Machine-learning estimates, not calculations

| Formula | Space group | System | Functional | Result |
|---|---|---|---|---|
| quartz (SiO2) | P3221 | As-on-Si substitution and one Cu atom in an interstitial position on neighbouring sites | surrogate HSE06 | fixed-charge binding energy for As_Si(0) + Cu_i(+1) → As_Si–Cu_i(+1) 0.97 eV |
| polar orthorhombic HfO2 | - | Cr_i interstitial beside a Mg_Hf substitution | ML-estimated HSE06 | binding energy (positive if they attract) (Fermi level at the host's own trapped hole's level) 0.75 eV |